Surrogate-model predictions

When Cu(111) on Y2Si2O7(110) (thortveitite structure) is calculated with ML-r2SCAN+rVV10 (remark: this method failed a lab check: a work of adhesion's change between two substrates), the interfacial cleavage energy is 1 J/m².
We ran ML-r2SCAN+rVV10 on a film of AlAs(100) on Ca2AsI(10-14) and found that its work of separation (WoS) is 0.9 J/m².
When a film of BaMg2Sb2(0001) on Sr2Ge(010) is calculated with ML-r2SCAN+rVV10, the work of separation (WoS) is 1.1 J/m².
We ran ML-r2SCAN+rVV10 on a film of Bi4Se3(0001) on HfGe2(010) and found that its work of separation (WoS) is 1.1 J/m².
When a film of IrSi(010) on NbRu(111) is calculated with ML-r2SCAN+rVV10, the work of separation (WoS) is 4.6 J/m².
We ran ML-r2SCAN+rVV10 on a film of Hf2Si(001) on SrTe(100) (remark: this method failed a lab check: work of separation) and found that its work of separation (WoS) is 1.3 J/m².
When Cmcm ScSi(111) on I41md NbP(101) is calculated with ML-r2SCAN+rVV10, the work of separation (WoS) is 2.6 J/m².
When a film of Ir3Si(001) on bcc W(100) is calculated with ML-r2SCAN+rVV10, the work of separation (WoS) is 6.5 J/m².
We ran ML-r2SCAN+rVV10 on a film of LaSb(100) on HoTe(100) and found that its work of separation (WoS) is 0.8 J/m².
We ran ML-r2SCAN+rVV10 on a film of NbB2(0001) on YIr2(100) and found that its work of separation (WoS) is 4.9 J/m².
When a film of ZrGe(001) on SrTl(110) is calculated with ML-r2SCAN+rVV10, the work of separation (WoS) is 1.4 J/m².
When a film of P(010) on Cu2GeSe3(010) is calculated with ML-r2SCAN+rVV10, the work of separation (WoS) is 0.2 J/m².
When a film of TaB(010) on TiSi2(111) [Fddd] is calculated with ML-r2SCAN+rVV10, the work of separation (WoS) is 4.2 J/m².
When a film of Ta2GaC(0001) on CuMnAs(100) is calculated with ML-r2SCAN+rVV10, the work of separation (WoS) is 3.7 J/m².
We ran ML-r2SCAN+rVV10 on a film of ZrH2(101) on NbPd3(101) and found that its work of separation (WoS) is 2.7 J/m².
We ran ML-r2SCAN+rVV10 on Fm-3m Pb(110) on Fm-3m BaF2(110) (remark: this method failed a lab check: work of separation) and found that its work of separation (WoS) is 0.3 J/m².